Learned estimates of DFT results for real and hypothetical materials (not calculations)

Within ML-r2SCAN+rVV10, I4/mcm Mo5Ge3(110) on P21/m MoTe2(001) (remark: this method failed a lab check) is found to have an ideal work of separation of 1.36 J/m².
Within ML-r2SCAN+rVV10, β-Co(100) on top of SrTiO₃(100) (remark: this method failed a lab check) is found to have an ideal work of separation of 1.91 J/m².
Within ML-r2SCAN+rVV10, HfTe₂(0001) on top of Ba₃TiS₅(001) (remark: this method failed a lab check) is found to have an ideal work of separation of 0.35 J/m².
KBr(100) on top of MoSe₂(0001), lattice match 2 was studied in ML-r2SCAN+rVV10 (remark: this method failed a lab check), where its ideal work of separation equals 0.23 J/m².
Fm-3m CdO(100) on P42/mcm AgTaF6(001) was studied in ML-r2SCAN+rVV10 (remark: this method failed a lab check), where its ideal work of separation equals 0.80 J/m².
Within ML-r2SCAN+rVV10, Co₂MnSn(111) on top of cubic GeTe(100) (remark: this method failed a lab check) is found to have an ideal work of separation of 2.85 J/m².
ilmenite-type CaSnO₃(011̄2) on top of InSb(110) was studied in ML-r2SCAN+rVV10 (remark: this method failed a lab check), where its ideal work of separation equals 0.65 J/m².
Within ML-r2SCAN+rVV10, Cr(111) on top of GaAs(111)B (remark: this method failed a lab check) is found to have an ideal work of separation of 3.18 J/m².
Within ML-r2SCAN+rVV10, Fm-3m VN(100) on Pca21 ZrS2(100) (remark: this method failed a lab check) is found to have an ideal work of separation of 0.86 J/m².
Within ML-r2SCAN+rVV10, Fm-3m Ar(111) on I-42d ZnSnAs2(100), fit 2 (remark: this method failed a lab check) is found to have an ideal work of separation of 0.12 J/m².
SiO₂(100) (P4₁2₁2) on top of AlF₃(101̄4) was studied in ML-r2SCAN+rVV10 (remark: this method failed a lab check), where its ideal work of separation equals 2.47 J/m².
Within ML-r2SCAN+rVV10, Sn(110) on top of Li₃Sb(111) (remark: this method failed a lab check) is found to have an ideal work of separation of 0.81 J/m².